Output of a DFT surrogate for known or invented materials (not calculations).

At the ML-r2SCAN meta-GGA level, LaPt3P2 (C2/m) shows an energy of formation of -1.04 eV/atom.
At the ML-r2SCAN+rVV10 level, SiS3 (P2_1/c) shows an energy of formation of -0.53 eV/atom.
According to ML-r2SCAN meta-GGA, RhW(VO4)3 (R-3) has an energy of formation of -2.22 eV/atom.
At the ML-r2SCAN meta-GGA level, MgTi3Co8Sn3Au5 (R-3) shows an energy of formation of -0.18 eV/atom.